Estimated by a model fitted to DFT

Formula & Space group & Case & Method & Remark & Result \\
\hline
4H-SiC & - & Al on Si's site next to Ca on Si's site & estimated HSE06 & shallow levels aren't counted & transition level above valence band (0/-1) 0.74 eV \\
monoclinic HfO2 & P21/c & B in place of one Hf atom next to Na replacing a Hf atom & ML-HSE06 & shallow levels aren't counted & (-2/-4) level measured from the valence band maximum 2.23 eV \\
silicon & - & complex of In in place of one Si atom and Mg substituting for Si & ML-predicted HSE06 & shallow levels aren't counted & thermodynamic 0/-1 level above the valence band 0.56 eV \\